Estimates, from a fitted model

compound | ML-estimated fusion temperature [kelvin]
potassium neodymium bromide K$_2$NdBr$_5$, 860
S$_4$Zn, 680
scandium iron oxide Sc$_3$FeO$_6$, 2200
Ce-Mg compound CeMg$_2$, 1000
CoSiPd, 1400
GeMo, 1800
europium iron oxide EuFe$_2$O$_4$, 1700
Al-Ga-Ru compound Al$_9$Ga$_{26}$Ru$_8$ (P4/mbm), 1100